Neural-network predictions for possibly hypothetical materials

[ML-r2SCAN with HSE06's shift] Ge48As14Se38 glass (remark: a learned potential made the glass; this method failed a lab check): predicted optical band gap (Tauc) = 0.68 eV
[ML-r2SCAN+rVV10] amorphous Zn46Si30Ag24 oxide (remark: a learned potential made the glass): Young's modulus of elasticity = 74 GPa
[ML-r2SCAN on a learned potential's paths] FePaTcO6 (P-31c), Pa migration by the vacancy mechanism, charge: 2, path: the easiest: activation energy for migration = 3.27 eV
[ML-r2SCAN] Ba2Ti2AlGa7Rh3Au (P-4m2): free-carrier plasma frequency = 3.20 eV